Sn-doped Ga2O3 glass (23 cation % Sn) by ML-r2SCAN (remark: a learned potential made the glass) => static dielectric constant ε0 12.3
tellurium-hydrogen glass (86 at.% Te and 14 at.% H, 2.272 g/cm3) by ML-r2SCAN (remark: a learned potential made the glass) => static dielectric constant ε0 30.8
Si18.8Hf6.8La6.4Zr5.6O43.7N18.7 glass by ML-r2SCAN (remark: a learned potential made the glass) => static dielectric constant ε0 14.4
Ta-Ti-Sc-O glass (cation ratio Ta:Ti:Sc = 52:43:5) by ML-r2SCAN (remark: a learned potential made the glass) => static dielectric constant ε0 22.8
Ca-Si-Zr-Li-O glass (cation ratio Ca:Si:Zr:Li = 40:37:16:7) by ML-r2SCAN (remark: a learned potential made the glass) => static dielectric constant ε0 10.7
Ge-Ti-Ta-O glass (cation ratio Ge:Ti:Ta = 39:34:27) by ML-r2SCAN (remark: a learned potential made the glass) => static dielectric constant ε0 13.6
gallium-silicon-tellurium glass (23 at.% Ga, 8 at.% Si and 69 at.% Te) by ML-r2SCAN (remark: a learned potential made the glass) => static dielectric constant ε0 17.6
Zr-Lu-Bi-Hf-O glass (cation ratio Zr:Lu:Bi:Hf = 68:18:10:4) by ML-r2SCAN (remark: a learned potential made the glass) => static dielectric constant ε0 22.5
amorphous Zn59Ta41 oxide by ML-r2SCAN (remark: a learned potential made the glass) => static dielectric constant ε0 16.6
Zr-Sr-Hf-O glass (cation ratio Zr:Sr:Hf = 66:28:6) by ML-r2SCAN (remark: a learned potential made the glass) => static dielectric constant ε0 19.5
ITO glass (In:Sn = 96:4) by ML-r2SCAN (remark: a learned potential made the glass) => static dielectric constant ε0 16.0
Ti-Ba-Ta-O glass (cation ratio Ti:Ba:Ta = 43:35:22) by ML-r2SCAN (remark: a learned potential made the glass) => static dielectric constant ε0 17.6
amorphous Ge47Zr43Co10 oxide by ML-r2SCAN (remark: a learned potential made the glass) => static dielectric constant ε0 13.4
Zr-Si-Mg-O glass (cation ratio Zr:Si:Mg = 53:27:20) by ML-r2SCAN (remark: a learned potential made the glass) => static dielectric constant ε0 14.7
amorphous Zr84Hf16 oxide by ML-r2SCAN (remark: a learned potential made the glass) => static dielectric constant ε0 23.5
Ge24.9Hf12.8O35.5N26.7 glass by ML-r2SCAN (remark: a learned potential made the glass) => static dielectric constant ε0 14.0